Surrogate-model predictions

SnO(001) (P4/nmm) grown on Cu2ZnGeS4(001) (I-42m) / ML-predicted r2SCAN+rVV10 / W_sep 0.68 J/m2
Os(0001) coating on B-terminated YB2(0001) / ML-predicted r2SCAN+rVV10 (remark: this method has passed no lab check, and failed one on pairs that react) / W_sep 5.91 J/m2
VRh3(110) (Pm-3m) grown on Ta2C(01-11) (P-3m1) / ML-predicted r2SCAN+rVV10 / W_sep 4.34 J/m2
NbC(100) (Fm-3m) grown on LaH2(110) (Fm-3m) / ML-predicted r2SCAN+rVV10 / W_sep 1.41 J/m2
ZrO2(100) (P42/nmc) grown on FeS2(100) (Pa-3) / ML-predicted r2SCAN+rVV10 / W_sep 0.52 J/m2
CoAl(110) (Pm-3m) grown on InGaP2(112) (P-4m2) [zincblende (110)] / ML-predicted r2SCAN+rVV10 (remark: this method failed a lab check: work of separation) / W_sep 2.09 J/m2
CoGa(111) (Pm-3m) grown on Ca(111) (Fm-3m) / ML-predicted r2SCAN+rVV10 / W_sep 3.1 J/m2
Cmcm ScGe(001) on I4/mcm CoSn2(110) / ML-predicted r2SCAN+rVV10 / W_sep 1.88 J/m2
CrB4(100) (Pnnm) grown on ZnIn2Se4(100) (I-4) / ML-predicted r2SCAN+rVV10 (remark: this method failed a lab check: work of separation) / W_sep 1.91 J/m2
CoAl(110) coating on LiGaO2(010) / ML-predicted r2SCAN+rVV10 (remark: this method failed a lab check: a work of adhesion's change between two substrates) / W_sep 1.75 J/m2
ThN(110) (Fm-3m) grown on Hf2Si(211) (I4/mcm) / ML-predicted r2SCAN+rVV10 / W_sep 2.62 J/m2
Ni(111) (Fm-3m) grown on Pd2Si(0001) (P-62m) / ML-predicted r2SCAN+rVV10 / W_sep 3.76 J/m2